ML-r2SCAN predicts that Ni3Si/diamond(001) has an energy per unit interface area of 3.82 J m⁻².
ML-r2SCAN predicts that InBi/In2AsP(110) has an energy per unit interface area of 0.45 J m⁻².
ML-r2SCAN predicts that NiGe/3C-SiC(001) has an energy per unit interface area of 1.66 J m⁻².
ML-r2SCAN predicts that Ni2B/InAs(110) has an energy per unit interface area of 1.27 J m⁻².
ML-r2SCAN predicts that TiOs on c-BN(110) has an energy per unit interface area of 3.51 J m⁻².
ML-r2SCAN predicts that Rh2Sb/InGaAs2(001) has an energy per unit interface area of 0.56 J m⁻².
ML-r2SCAN gives Gd on ZnTe(001) an energy per unit interface area of -2.24 J m⁻².
ML-r2SCAN predicts that VPt3 on InAs(110) has an energy per unit interface area of 0.62 J m⁻².